| crystal | symmetry | system | functional | remark | result |
|---|---|---|---|---|---|
| Mg$_2$HgUO$_6$ | P2$_1$/c | - | ML-r2SCAN | - | r2SCAN-BTE orientationally averaged lattice thermal conductivity at 300 K in the isotopically pure limit 2.45 W/(m·K) |
| BaCo(BSe$_3$)F | P-6 | substitutional C impurity at the B site (CB) | ML-DD-RSH-CAM | further charges may be stable | (+/0) CTL above the VBM 1.40 eV |
| TlYGeCl$_6$ | P312 | - | ML-HSE06 | - | ε$_{inf}$ 3.35 |
| Pm-3m RuAl(110) covered by R-3 MgTiO$_3$(10-14) | - | - | ML-r2SCAN+rVV10 | this method failed a lab check | interface separation energy 1.71 J/m² |
| LaScO3/Ba0.5Sr0.5HfO3 on KSbO3(001) | - | - | an ML model of a dielectric-dependent hybrid + spin-orbit coupling | this method failed a lab check | CBO (Ba$_{0.5}$Sr$_{0.5}$HfO$_3$ − LaScO$_3$) -0.74 eV |
| a-B$_{0.6}$La$_{0.4}$O$_{0.91}$P$_{0.39}$/GaN interface | - | - | ML-r2SCAN with hybrid band edges | a learned potential made the glass; this method failed a lab check | CBO (B$_{0.6}$La$_{0.4}$O$_{0.91}$P$_{0.39}$ − GaN) 2.05 eV |
| P4/mmm CoPt(001)/Cmc2$_1$ BaZnF$_4$(110) stack | - | - | ML-r2SCAN+rVV10 with HSE06 band edges | this method failed a lab check | n-SBH 2.58 eV |
| La$_{0.51}$Si$_{0.25}$Y$_{0.16}$Mg$_{0.08}$O$_{1.585}$ glass | - | - | an ML model of a learned potential | - | mass density 5.13 g cm⁻³ |